Estimated by a model fitted to DFT

At the ML-estimated r2SCAN+rVV10 level, IrGe(001) [Pnma]/cobalt(0001) [P63/mmc] shows a W_sep of 3.26 J m-2.

At the ML-estimated r2SCAN+rVV10 level, zirconium dodecaboride (100) [Fm-3m]/titanium hydride (112) [I4/mmm] shows a W_sep of 2.71 J m-2.